Read every value below as a machine-learned estimate of what the stated method would give, not as a calculation or measurement. Some random noise has been added.

Entry for a defect pair in LaAlO3 with Cr occupying one La site next to the O vacancy: ML-predicted HSE06 binding energy (drop in energy from two distant neutral defects to one neutral pair) = 0.7 eV.
The pairing energy (isolated neutral defects minus neutral pair, positive if bound) for CeO2 containing the Te_O substitutional defect and Cl on the O sublattice as nearest neighbours, according to ML-predicted HSE06, is -0.2 eV.
Result for a vacancy left by a missing Ga atom paired with the Re_Ga substitutional defect at nearest-neighbour distance in GaN, ML-predicted HSE06 level, defect binding energy (pair and separate parts all uncharged, positive means bound): 2.20 eV.
Applied to an extra W atom between lattice sites next to Sb at a site normally held by O in BeO (P63mc), ML-predicted HSE06 gives the neutral-pair binding energy (positive when the pair is more stable than its separate neutral parts) as 5.6 eV.
The ML-predicted HSE06 data give the pair binding energy (energy of the isolated neutral defects minus that of the neutral pair) for zinc-blende BAs containing the Sn_B substitutional defect and Hf at an interstitial site as nearest neighbours as -0.5 eV.
The pair binding energy (neutral charge states, negative if unbound) for one Mn atom in an interstitial position next to the Mn interstitial in ZnSe, according to ML-predicted HSE06, is 2.4 eV.
Evaluating the neutral binding energy (referenced to the two isolated neutral defects, positive if pairing is favoured) for one Se atom in place of a host As atom and one Ta atom in place of a host Ga atom in adjacent positions in the InGaAs2 (P-4m2) lattice with ML-predicted HSE06 gives 0.28 eV.
Result for one P atom in place of a host O atom and an extra Pt atom between lattice sites side by side in monoclinic ZrO2 (remark: all defects neutral), ML-predicted HSE06 level, pair binding energy: about 4.2 eV.
Going by ML-predicted HSE06, the pair dissociation energy (energy needed to split the neutral pair into isolated neutral defects) for SnO with Nb substituting for Sn sitting right next to a single Be atom replacing Sn should be 0.8 eV.
When Ru substituting for C next to Br on the C sublattice in C (Fd-3m) is treated with ML-predicted HSE06, the neutral binding energy (referenced to the two isolated neutral defects, positive if pairing is favoured) is 4.4 eV.
System: interstitial Cu in the first coordination shell of Zn occupying one Ga site in zinc-blende GaSb; functional: ML-predicted HSE06; neutral-pair binding energy (positive when the pair is more stable than its separate neutral parts): 1.3 eV.
The table lists the ML-predicted HSE06 association energy (energy released on pairing, with all species neutral) for the nearest-neighbour configuration of Bi on the Mo sublattice and an extra N atom on the monolayer in monolayer MoTe2 as about 1.19 eV.
For the pair binding energy (neutral charge states, negative if unbound) of a single vanadium interstitial next to the As-on-Ti substitution in SrTiO3 (I4/mcm), ML-predicted HSE06 yields 1.4 eV.
With exchange and correlation described by ML-predicted HSE06, the binding energy (cost of moving the two defects far apart, all species neutral) for Hf substituting for Te and Bi on the Mo sublattice in adjacent positions in the monolayer MoTe2 lattice is 1.3 eV.
The entry for the product of interstitial Pt falling into an empty O lattice site in Y2O3 (Ia-3) records the ML-predicted HSE06 neutral-pair binding energy (positive when the pair is more stable than its separate neutral parts) as 4.0 eV.
For the binding energy (separated minus paired, all defects neutral) for an interstitial Cr atom in the first coordination shell of Cd on the Ga sublattice in Ga2O3, the ML-predicted HSE06 value is about 4.79 eV.
